These calculated values have been blurred a little, so none is exact

When the (Mg_{Hf} + Hᵢ) complex in hafnia (Pca2₁) is calculated with approximate HSE06, the binding energy (positive if they attract) (Fermi level at mid-gap) is 0.93 eV. We ran approximate HSE06 on Al on Ge's site next to Y on Ge's site in α-quartz GeO2 (P3121) (remark: Al_Ge–Y_Ge can rearrange into a lower defect; the host may rearrange around Al_Ge–Y_Ge(+2); Y_Ge can rearrange into a lower defect; the host may rearrange around Y_Ge(+2); a lower state of Y_Ge(+2) may be missing) and found that its binding energy (positive if they attract) (Al_Ge(0) + Y_Ge(+2) → Al_Ge–Y_Ge(+2)) is 0.31 eV. When the (Mg_{Si} + Ti_{Si}) complex in 4H-silicon carbide is calculated with approximate HSE06, the binding energy (positive if they attract) (Fermi level at the conduction band's bottom) is -0.39 eV. We ran approximate HSE06 on the (F_{O} + Mg_{Ti}) complex in rutile titanium dioxide (remark: sensitive to the host's soft mode; the host may rearrange around F_O–Mg_Ti(+1)) and found that its binding energy (positive if they attract) (F_O(+1) + Mg_Ti(0) → F_O–Mg_Ti(+1)) is -0.17 eV. When the (P_{Si} + Sb_{Si}) complex in diamond cubic silicon is calculated with approximate HSE06, the binding energy (positive if they attract) (P_Si(+1) + Sb_Si(+1) → P_Si–Sb_Si(+2)) is -0.79 eV. When the (Hf_{In} + Si_{Ga}) complex in IGZO (P2/m) (compositionally ordered alloy) is calculated with approximate HSE06, the binding energy (positive if they attract) (Fermi level at mid-gap) is -0.37 eV. We ran approximate HSE06 on Ge on Si's site next to O on N's site in β-Si3N4 (P63/m) and found that its binding energy (positive if they attract) (Ge_Si(0) + O_N(+1) → Ge_Si–O_N(+1)) is 0.15 eV. When the (Al_{Ga} + Gaᵢ) complex in beta-gallium(III) oxide (C2/m) is calculated with approximate HSE06, the binding energy (positive if they attract) (Al_Ga(0) + Ga_i(+3) → Al_Ga–Ga_i(+3)) is -0.14 eV. We ran approximate HSE06 on the (Na_{Ca} + Hᵢ) complex in calcium fluoride (Fm-3m) and found that its binding energy (positive if they attract) (Na_Ca(0) + H_i(+1) → Na_Ca–H_i(+1)) is 1.05 eV. We ran approximate HSE06 on the (F_{O} + Oᵢ) complex in α-aluminum oxide (remark: F_O–O_i(0) has rearranged away from the named sites) and found that its binding energy (positive if they attract) (between neutral defects) is 5.12 eV. We ran approximate HSE06 on the (F_{O} + N_{O}) complex in zincite (zinc oxide) and found that its binding energy (positive if they attract) (F_O(+1) + N_O(-1) → F_O–N_O(0)) is -0.17 eV. We ran approximate HSE06 on a vacancy of O next to interstitial H in rhombohedral LaAlO3 (R-3c) (remark: the atom fills the vacancy) and found that its binding energy (positive if they attract) (Fermi level at the conduction band's bottom) is 1.12 eV. We ran approximate HSE06 on interstitial H next to interstitial N in wurtzite AlN (P63mc) and found that its binding energy (positive if they attract) (H_i(-1) + N_i(-1) → H_i–N_i(-2)) is -0.14 eV. We ran approximate HSE06 on the (W_{Mo} + V_{Mo}) complex in 2H-molybdenum disulphide (remark: W_Mo–v_Mo(-3) may not be converged; v_Mo(-3) may not be converged) and found that its binding energy (positive if they attract) (Fermi level at the conduction band's bottom) is -0.06 eV. We ran approximate HSE06 on Be on B's site next to Si on B's site in BN (F-43m) and found that its binding energy (positive if they attract) (Fermi level at the conduction band's bottom) is 0.77 eV. We ran approximate HSE06 on the (Re_{W} + Hᵢ) complex in 2H-tungsten disulfide (remark: the donor level of Re_W is probably too deep) and found that its binding energy (positive if they attract) (Fermi level at mid-gap) is 1.04 eV. When the (Ge_{Ga} + Li_{Ga}) complex in wurtzite gallium nitride is calculated with approximate HSE06, the binding energy (positive if they attract) (Ge_Ga(+1) + Li_Ga(0) → Ge_Ga–Li_Ga(+1)) is 0.45 eV. When the (N_{O} + Nb_{Zr}) complex in monoclinic zirconium dioxide is calculated with approximate HSE06, the binding energy (positive if they attract) (between neutral defects) is 2.45 eV. When the (Ca_{Y} + Ge_{Y}) complex in cubic yttria (Ia-3) is calculated with approximate HSE06, the binding energy (positive if they attract) (Ca_Y(-1) + Ge_Y(+1) → Ca_Y–Ge_Y(0)) is 0.26 eV. We ran approximate HSE06 on the (C_{Ge} + Sb_{Ge}) complex in diamond-cubic germanium (Fd-3m) and found that its binding energy (positive if they attract) (Fermi level at the conduction band's bottom) is -0.1 eV. We ran approximate HSE06 on the (V_{Hf} + Hᵢ) complex in ordered Hf₀.₅Zr₀.₅O₂ (Pc) (compositionally ordered alloy) (remark: v_Hf can rearrange into a lower defect) and found that its binding energy (positive if they attract) (v_Hf(-4) + H_i(+1) → v_Hf–H_i(-3)) is 2.31 eV. When N on Te's site next to a vacancy of Te in ZnTe (F-43m) is calculated with approximate HSE06 (remark: N_Te–v_Te can rearrange into a lower defect; v_Te can rearrange into a lower defect), the binding energy (positive if they attract) (between neutral defects) is 0.76 eV. When the (P_{Ge} + P_{Ge}) complex in zinc blende Si₀.₅Ge₀.₅ (compositionally ordered alloy) is calculated with approximate HSE06 (remark: P_Ge–P_Ge can rearrange into a lower defect), the binding energy (positive if they attract) (P_Ge(+1) + P_Ge(+1) → P_Ge–P_Ge(+2)) is -0.08 eV. When the (As_{C} + B_{C}) complex in carbon (Fd-3m) is calculated with approximate HSE06, the binding energy (positive if they attract) (Fermi level at the conduction band's bottom) is 0.61 eV. When the (C_{O} + Mg_{Si}) complex in quartz (silica) (P3₂21) is calculated with approximate HSE06, the binding energy (positive if they attract) (C_O(0) + Mg_Si(-1) → C_O–Mg_Si(-1)) is 2.28 eV. We ran approximate HSE06 on Al on Sc's site next to N on O's site in cubic Sc2O3 (Ia-3) (remark: Al_Sc–N_O(+5) can rearrange into a lower defect; the host may rearrange around Al_Sc–N_O(+5)) and found that its binding energy (positive if they attract) (Al_Sc(+1) + N_O(+4) → Al_Sc–N_O(+5)) is 0.04 eV. When the (Nb_{Ti} + V_{O}) complex in antiferrodistortive STO is calculated with approximate HSE06 (remark: sensitive to the host's soft mode; the perfect host can distort, which the reference lacks), the binding energy (positive if they attract) (Fermi level at mid-gap) is -0.39 eV. We ran approximate HSE06 on In on Sn's site next to N on O's site in rutile SnO2 (P42/mnm) and found that its binding energy (positive if they attract) (In_Sn(-1) + N_O(0) → In_Sn–N_O(-1)) is -0.04 eV. When the (Al_{La} + V_{La}) complex in hexagonal lanthana (P-3m1) is calculated with approximate HSE06 (remark: Al_La–v_La can rearrange into a lower defect), the binding energy (positive if they attract) (Fermi level at the conduction band's bottom) is -0.06 eV. When B on Si's site next to P on Si's site in Si2N2O (Cmc21) is calculated with approximate HSE06, the binding energy (positive if they attract) (B_Si(0) + P_Si(+1) → B_Si–P_Si(+1)) is 0.08 eV. We ran approximate HSE06 on the (La_{Hf} + P_{Si}) complex in zircon-type hafnium silicate and found that its binding energy (positive if they attract) (La_Hf(-1) + P_Si(+1) → La_Hf–P_Si(0)) is 0.83 eV. When the (Sn_{In} + V_{As}) complex in CuAu-I ordered In₀.₅Ga₀.₅As (P-4m2) (compositionally ordered alloy) is calculated with approximate HSE06, the binding energy (positive if they attract) (Sn_In(+1) + v_As(+1) → Sn_In–v_As(+2)) is -0.06 eV.